ML-r2SCAN predicts that YOsAs (Pnma) has a resistivity times mean free path of 43.8 ×10⁻¹⁶ Ω m².
ML-r2SCAN gives Sr2Pd4InSb3 (P-4m2) a resistivity times mean free path of 15.5 ×10⁻¹⁶ Ω m².
ML-r2SCAN gives ScB2Ir2Pt6Rh (P-6m2) a resistivity times mean free path of 11.8 ×10⁻¹⁶ Ω m².
ML-r2SCAN predicts that MgRu9Pt2 (P4/mmm) has a resistivity times mean free path of 8.2 ×10⁻¹⁶ Ω m².
ML-r2SCAN gives Cu2NiTe2 (P2_1/m) a resistivity times mean free path of 18.7 ×10⁻¹⁶ Ω m².
ML-r2SCAN gives Mg8Ge3PS4 (R-3m) a resistivity times mean free path of 36.4 ×10⁻¹⁶ Ω m².
ML-r2SCAN predicts that NbCo2Ga (P4/mmm) has a resistivity times mean free path of 14.8 ×10⁻¹⁶ Ω m².
ML-r2SCAN predicts that SrCaMg6Zn4 (P4mm) has a resistivity times mean free path of 13.9 ×10⁻¹⁶ Ω m².
ML-r2SCAN gives Hf3In2Ga (Cmcm) a resistivity times mean free path of 19.7 ×10⁻¹⁶ Ω m².
ML-r2SCAN+rVV10 gives SrMnIn3P3 (P-6m2) a resistivity times mean free path of 101 ×10⁻¹⁶ Ω m².
ML-r2SCAN+rVV10 predicts that Sb16Ba3 (R-3m) has a resistivity times mean free path of 73 ×10⁻¹⁶ Ω m².
ML-r2SCAN predicts that Mn2Be3In2Ni11 (P-4) has a resistivity times mean free path of 14.8 ×10⁻¹⁶ Ω m².
ML-r2SCAN predicts that CaY7Cd8 (Pm-3m) has a resistivity times mean free path of 18.2 ×10⁻¹⁶ Ω m².
ML-r2SCAN predicts that Ba4Mn2GeIrO12 (R-3m) has a resistivity times mean free path of 164 ×10⁻¹⁶ Ω m².
ML-r2SCAN predicts that Fe4RhIn5 (Pmmm) has a resistivity times mean free path of 26.7 ×10⁻¹⁶ Ω m².
ML-r2SCAN predicts that La2CuIn3 (Cm) has a resistivity times mean free path of 32.7 ×10⁻¹⁶ Ω m².
ML-r2SCAN predicts that Ca2Ru3CoSn4 (P-4m2) has a resistivity times mean free path of 23.7 ×10⁻¹⁶ Ω m².
ML-r2SCAN gives Mg2ZnAl (Amm2) a resistivity times mean free path of 10.3 ×10⁻¹⁶ Ω m².
ML-r2SCAN gives CoBeB (P2_1/m) a resistivity times mean free path of 18.0 ×10⁻¹⁶ Ω m².
ML-r2SCAN gives Ba2Ni3RuAs4 (P-4m2) a resistivity times mean free path of 18.8 ×10⁻¹⁶ Ω m².
ML-r2SCAN gives Bi3Ru2Te10 (C2/m) a resistivity times mean free path of 75 ×10⁻¹⁶ Ω m².
ML-r2SCAN gives Sr8Zn2Al (C2/m) a resistivity times mean free path of 47.7 ×10⁻¹⁶ Ω m².
ML-r2SCAN predicts that CuGa4 (I4/mmm) has a resistivity times mean free path of 9.2 ×10⁻¹⁶ Ω m².
ML-r2SCAN predicts that Hf2Cu (I4/mmm) has a resistivity times mean free path of 18.6 ×10⁻¹⁶ Ω m².